Estimates for ideal, clean interfaces

When TbN(100) (Fm-3m)/LiNbO2(0001) (P63/mmc) is calculated with ML-estimated r2SCAN+rVV10, the interface separation energy is 1.04 J/m^2.

We ran ML-estimated r2SCAN+rVV10 on Ni3Sn4(100) (C2/m)/Ti3SiC2(0001) (P63/mmc) and found that its interface separation energy is 3.83 J/m^2.

We ran ML-estimated r2SCAN+rVV10 on Pm(0001) (P63/mmc)/InSe(0001) (P-6m2) (remark: this method failed a lab check: work of separation) and found that its interface separation energy is 1.88 J/m^2.

We ran ML-estimated r2SCAN+rVV10 on Co2B(211) (I4/mcm)/TlF(100) (Pbcm) (remark: this method failed a lab check: work of separation) and found that its interface separation energy is 0.87 J/m^2.

When Tb(10-10) (P63/mmc)/NbRu(101) (P4/mmm) is calculated with ML-estimated r2SCAN+rVV10, the interface separation energy is 3.33 J/m^2.

When Mo2N(100) (I41/amd)/SrTl(110) (Pm-3m) is calculated with ML-estimated r2SCAN+rVV10, the interface separation energy is 1.9 J/m^2.

When Fd-3m YRh2(111) on Pm-3m VIr3(100) is calculated with ML-estimated r2SCAN+rVV10, the interface separation energy is 4.46 J/m^2.

When Ni3Sn4(001) (C2/m)/YCu5(11-21) (P6/mmm) is calculated with ML-estimated r2SCAN+rVV10, the interface separation energy is 2.55 J/m^2.

We ran ML-estimated r2SCAN+rVV10 on GaAs(110) (F-43m)/ThOSe(001) (P4/nmm) and found that its interface separation energy is 0.24 J/m^2.

We ran ML-estimated r2SCAN+rVV10 on PrN(100) (Fm-3m)/SrSb2O6(10-12) (P-31m) and found that its interface separation energy is 1.62 J/m^2.

We ran ML-estimated r2SCAN+rVV10 on Re(10-11) (P63/mmc)/MnTe(10-10) (P63/mmc) (remark: this method failed a lab check: work of separation) and found that its interface separation energy is 2.1 J/m^2.

When Ta2AlC(0001) (P63/mmc)/Zr5Ge3(10-10) (P63/mcm) is calculated with ML-estimated r2SCAN+rVV10, the interface separation energy is 4.55 J/m^2.

When the N-terminated Ta2N(0001) (ε-Fe2N structure)/Al3Sc(111) interface is calculated with ML-estimated r2SCAN+rVV10 (remark: this method has passed no lab check, and failed one on pairs that react), the work of interfacial separation per unit area is 3.08 J/m^2.

We ran ML-estimated r2SCAN+rVV10 on CdSe(10-10) (P63mc)/GeTe(111) (Fm-3m) and found that its interface separation energy is 0.66 J/m^2.

We ran ML-estimated r2SCAN+rVV10 on ZrGe2(010) (Cmcm)/LaGa2(0001) (P6/mmm) and found that its interface separation energy is 3.01 J/m^2.

We ran ML-estimated r2SCAN+rVV10 on NbB2(10-11) (P6/mmm)/Cs2HgO2(101) (I4/mmm) (remark: this method failed a lab check: work of separation) and found that its interface separation energy is 0.42 J/m^2.

When Mo(111) (Im-3m)/NbN(10-11) (P-6m2) is calculated with ML-estimated r2SCAN+rVV10, the interface separation energy is 4.72 J/m^2.

When Pt(100) (Fm-3m)/GeTe(100) (Fm-3m) is calculated with ML-estimated r2SCAN+rVV10 (remark: this method failed a lab check: work of separation), the interface separation energy is 2.98 J/m^2.

When Co(10-11) (P63/mmc)/Si3N4(10-10) (P31c) is calculated with ML-estimated r2SCAN+rVV10 (remark: this method failed a lab check: work of separation), the interface separation energy is 2.7 J/m^2.

We ran ML-estimated r2SCAN+rVV10 on PrCd(111) (Pm-3m)/YScO3(110) (Pnma) (remark: this method failed a lab check: work of separation) and found that its interface separation energy is 1.75 J/m^2.

We ran ML-estimated r2SCAN+rVV10 on ErMg(100) (Pm-3m)/KGa3(112) (I-4m2) (remark: this method failed a lab check: work of separation) and found that its interface separation energy is 2.15 J/m^2.

We ran ML-estimated r2SCAN+rVV10 on CuInS2(101) (I-42d)/Zn3Mo2O9(001) (P21/m) and found that its interface separation energy is 0.75 J/m^2.

When R-3c Ti2O3(11-20) on P4/mmm MnPt(101) is calculated with ML-estimated r2SCAN+rVV10, the interface separation energy is 2.31 J/m^2.

When Hf(0001) (P63/mmc)/NbGa3(101) (I4/mmm) is calculated with ML-estimated r2SCAN+rVV10, the interface separation energy is 3.64 J/m^2.